a-SiO₂-Y₂O₃-MgO (30.4 mol% MgO and 17 mol% Y₂O₃, balance SiO₂) was studied in ML-r2SCAN+rVV10 (remark: a learned potential made the glass), where its mass density (ρ) equals 3.54 g/cm^3.

amorphous ZnO/HfO₂-doped SnO₂ (15 mol% ZnO and 5 mol% HfO₂) was studied in ML-r2SCAN+rVV10 (remark: a learned potential made the glass), where its mass density (ρ) equals 6.64 g/cm^3.